Within ML-r2SCAN+rVV10 shifted to the HSE06 gap, RbKH2Br4 in I422 is found to have an E<sub>onset</sub> (direct absorption, α = 1/μm) of 5.79 eV.
Ni<sub>2</sub>(BO<sub>3</sub>)F in R-3c was studied in ML-DFT (r2SCAN), where its effective electron mass in the c direction equals 14.0 m_e.